At the ML-DFT (r2SCAN) level, La3Mg2Ga2As6Ru4 [C2/m] shows an interband ε2 (3 eV) of 13.0. According to ML-r2SCAN shifted to the HSE06 gap, Rb2SeS4 [Pnma] has a Abbe number of 8.8. According to ML-r2SCAN+SOC, TlY2CuS4 [Cmcm] has a conduction spin splitting of 0.0 meV. At the ML-DFT (r2SCAN) level, Y2Cd2Se [R-3m] shows an absorption of a small sphere in water (400 to 700 nm) of 26.5 μm²/μm³.